Predictions of a model fitted to DFT

1L MoSe2 supported on TaN(100) | ML-r²SCAN+rVV10 with HSE06 band edges (remark: this method failed a lab check) | ΦBn 0.46 eV
monolayer Bi2Se3 on NbC(100) | ML-r²SCAN+rVV10 with HSE06 band edges (remark: this method failed a lab check) | ΦBn -0.89 eV
titanium dioxide (TiO2) in P2_1/c, Ti-site Ga (Ga_Ti) | ML-r²SCAN with HSE06 band edges (remark: further charges may be stable) | acceptor ionization energy (0/-1) 0.51 eV
amorphous Sr–Si–O–N (37.3 at.% Sr, 9.9 at.% Si, 44.4 at.% O and 8.5 at.% N) | ML-r²SCAN (remark: a learned potential made the glass) | static relative permittivity 13.8
Ga1 K3 O8 V2 in C2 | ML-r²SCAN | ΔEf -2.43 eV/atom
Ba1 Ca1 Nd4 O4 Se4 in P-1, (011) surface | ML-RPBE | adsorption energy of atomic carbon at the GGA-RPBE level 4.50 eV
TiOs/6H-SiC(000-1) interface | ML-r²SCAN | interface energy 2.57 J m-2
Ni1 O6 W1 Zn2 in C2/c, T = 300 K | ML-r²SCAN+U | lattice thermal conductivity without isotope scattering 7.5 W/m-K